Predictions of a model fitted to DFT for materials that may not exist:

Q: What does ML-r2SCAN+rVV10 give for amorphous Ge36Te44Se20 (remark: a learned potential made the glass)?
A: The energy of formation ΔEf is -0.02 eV/atom.

Task: estimate the ML-r2SCAN+rVV10 result for amorphous Fe43Si38Y19 oxide (remark: a learned potential made the glass).
Answer: energy of formation ΔEf -2.86 eV/atom